Source of all values: a machine-learned model estimating the named method's output, not calculations or measurements. Some random noise has been added.

We consider an interstitial Ru atom at the boundary between Si(111) and a film of ZrC (remark: an idealized interface), for which the ML-DFT (r2SCAN) bulk-to-interface segregation energy is about -2.1 eV.
If you need the vacancy-dopant cluster binding energy (amount by which the neutral cluster lies below all its isolated neutral parts) for a vacancy whose nearest neighbours include one Zn and two Bi in diamond cubic Si (Fd-3m), ML-hybrid DFT (HSE06) gives about 5.9 eV.
With exchange and correlation described by ML-hybrid DFT (HSE06), the binding energy (positive if they attract) (between neutral defects) for the P_Ge-Pt_Ge associate in quartz-type germania is 4.1 eV.
The defect-pair binding energy (all species neutral, positive for attraction) obtained with ML-hybrid DFT (HSE06) for a defect pair in MoSe2 monolayer with Ni occupying one Mo site next to an extra Nb atom on the monolayer is 4.3 eV.
In the ML-hybrid DFT (HSE06) description of a N interstitial defect adjacent to a Nb interstitial defect in zinc-blende ZnS, the pair binding energy (neutral pair from neutral constituents, positive if bound) is about 5.2 eV.
According to ML-DFT (r2SCAN), the relaxed separation energy per unit area for Au(001) on Sc2O3(110) with S at a dose of 5.9e14 cm^-2 where the two meet (remark: not checked against measurements) equals 0.11 J/m^2.
[ML-hybrid DFT (HSE06)] The binding energy (positive if they attract) (between neutral defects) for the N–Zn complex (N_O–Zn_i) in rutile TiO2 (P42/mnm, #136) is 2.4 eV.
Note on a cluster of one P and one Mg substituted next to a vacancy in diamond cubic Si (Fd-3m): vacancy-dopant cluster binding energy (amount by which the neutral cluster lies below all its isolated neutral parts) with ML-hybrid DFT (HSE06) is about 4.3 eV.
Checked the ML-DFT (r2SCAN) dopant segregation energy (best interface site relative to the semiconductor interior, negative if the interface is preferred) for a single Ni interstitial sitting between the Zr2Si film and the Si(111) surface (remark: an idealized interface) and got about -1.12 eV.
Based on ML-r2SCAN+rVV10, the relaxed work of adhesion for corundum-structured Al2O3(0001) coated with Cu(111), with 12.8 atoms of B per square nanometre at the boundary (remark: this method failed a lab check: a work of adhesion's change between two substrates) is estimated at about 1.2 J/m^2.
The ML-hybrid DFT (HSE06) number for the binding energy (positive if they attract) (between neutral defects) of a hydrogen–manganese defect pair (H_{i}–Mn_{i}) in cubic ZnTe (F-43m) is 1.7 eV.
The table lists the ML-hybrid DFT (HSE06) binding energy E_b for neutral pair from neutral constituents (positive means attraction) for the Zn-Al pair (Zn_Si–Al_i) in diamond cubic Si as 2.3 eV.
Modelling a single Li interstitial attached to a vacancy whose nearest neighbours include one Be in diamond-cubic Ge (remark: all defects neutral) with ML-hybrid DFT (HSE06), one finds that the incremental interstitial binding energy is 1.9 eV.
ML-hybrid DFT (HSE06) binding energy (positive if they attract) (between neutral defects) for the (W_i–Zr_i) defect complex in zincblende Si0.5Ge0.5 (F-43m, #216, ordered alloy): 1.1 eV.
For the relaxed work of separation (cost per unit area of detaching the film, with the impurity on the more favourable face) of Rh(111) bonded to MgF2(101) with a sheet density of 9.8e14 F atoms per cm² in between (remark: not checked against measurements), ML-DFT (r2SCAN) yields 0.3 J/m^2.
